Surrogate-model predictions

Crystal & Functional & Remark & Ideal work of separation [J/m^2] \\
\hline
I4/mmm ZrH2(101) on Cmcm NbB(111) & ML-predicted r²SCAN+rVV10 & - & 3.29 \\
rhombohedral GaBO$_{3}$(10$\bar{1}$1) deposited on orthorhombic SrCaSi(100) & ML-predicted r²SCAN+rVV10 & - & 1.77 \\
Fm-3m Mg2Sn(110) on P43212 Y2Ge2O7(001) & ML-predicted r²SCAN+rVV10 & - & 1.06 \\
cubic Lu$_{2}$Ti$_{2}$O$_{7}$(110) deposited on rhombohedral BaTiO$_{3}$(11$\bar{2}$0) & ML-predicted r²SCAN+rVV10 & - & 1.22 \\
L12 VIr$_{3}$(111) deposited on rhombohedral ZnPtF$_{6}$(01$\bar{1}$2) & ML-predicted r²SCAN+rVV10 & this method failed a lab check: work of separation & 1.28 \\
hexagonal Ti$_{2}$AlC(0001) deposited on cubic HoTl(111) & ML-predicted r²SCAN+rVV10 & - & 2.93 \\
cubic Cu$_{3}$Au(110) deposited on tetragonal TiAl$_{3}$(001) & ML-predicted r²SCAN+rVV10 & - & 3.57 \\
P4/mmm MnPt(110) on I4/mmm MoSi2(001) & ML-predicted r²SCAN+rVV10 & - & 3.41 \\
Fm-3m Ni(100) on Pa-3 PtP2(110) & ML-predicted r²SCAN+rVV10 & this method failed a lab check: work of separation & 3.8 \\
trigonal Ta$_{2}$C(0001) deposited on orthorhombic ScGe$_{2}$(010) & ML-predicted r²SCAN+rVV10 & - & 4.71 \\
rhombohedral NaScO$_{2}$(0001) deposited on wurtzite-derived Mg$_{2}$PN$_{3}$(100) & ML-predicted r²SCAN+rVV10 & - & 1.17 \\
rhombohedral ZnPtF$_{6}$(01$\bar{1}$2) deposited on TiO$_{2}$(110) [P4$_{2}$/mnm] & ML-predicted r²SCAN+rVV10 & - & 0.31 \\
Ag2BaSnSe4 (001) covered by HfSi2 (001) & ML-predicted r²SCAN+rVV10 & this method failed a lab check: work of separation & 1.19 \\
cubic La(100) deposited on monoclinic HfSe$_{3}$(001) & ML-predicted r²SCAN+rVV10 & this method failed a lab check: work of separation & 3.45 \\
cubic KCl(100) deposited on orthorhombic PbCl$_{2}$(100) & ML-predicted r²SCAN+rVV10 & - & 0.19 \\
hexagonal NbSi$_{2}$(10$\bar{1}$1) deposited on SnSe(100) [Pnma] & ML-predicted r²SCAN+rVV10 & this method failed a lab check: work of separation & 1.2 \\
Ni(001) on Na2O(111) (antifluorite structure) & ML-predicted r²SCAN+rVV10 & this method failed a lab check: a work of adhesion's change between two substrates & 0.68 \\
P-3m1 Pr2O2S(0001) on Fm-3m CaO(100) & ML-predicted r²SCAN+rVV10 & - & 0.8 \\
cubic Pd$_{16}$S$_{7}$(110) deposited on orthorhombic Pd$_{3}$S(110) & ML-predicted r²SCAN+rVV10 & - & 2.69 \\
tetragonal SnO$_{2}$(100) deposited on cubic KBr(110) & ML-predicted r²SCAN+rVV10 & - & 0.72 \\
P-6m2 WC(10-10) on I4/mmm Ba2ZrO4(110) & ML-predicted r²SCAN+rVV10 & this method failed a lab check: work of separation & 1.36 \\
cubic TbHg(110) deposited on tetragonal Si$_{3}$Ge(110) [diamond structure (100)] & ML-predicted r²SCAN+rVV10 & this method failed a lab check: work of separation & 2.31 \\
bcc Ra(110) deposited on orthorhombic AlGaN$_{2}$(100) [wurtzite (11-20)] & ML-predicted r²SCAN+rVV10 & this method failed a lab check: work of separation & 1.34 \\
Ca(001) on Pd-ended PdCoO2(0001) (delafossite structure) & ML-predicted r²SCAN+rVV10 & this method has passed no lab check, and failed one on pairs that react & 3.47 \\